* Nd(HCO2)3 (space group R3m, no. 160): ML-DFT (r2SCAN) largest thickness-shear coupling k² 4.0 %
* RbNa2Al3S6 (space group P1, no. 1): ML-DFT (r2SCAN) largest thickness-shear coupling k² 4.7 %
* benitoite-type KCdP3O9: ML-DFT (r2SCAN) largest thickness-shear coupling k² 0.6 %
* HgIn2SnSe4 (space group I222, no. 23): ML-r²SCAN+rVV10 and r²SCAN largest thickness-shear coupling k² 3.9 %
* ordered Ba0.5Sr0.5Te0.5S0.5 (space group R3m, no. 160): ML-r²SCAN+rVV10 and r²SCAN largest thickness-shear coupling k² 0.1 %
* ZnCrSCl5 (space group P1, no. 1): ML-r²SCAN+U and HSE06 largest thickness-shear coupling k² 1.5 %
* TiSi31 (space group I-43m): ML-DFT (r2SCAN) largest thickness-shear coupling k² 0.0 %
* KBaScWO6 (space group P3m1, no. 156): ML-DFT (r2SCAN) largest thickness-shear coupling k² 1.5 %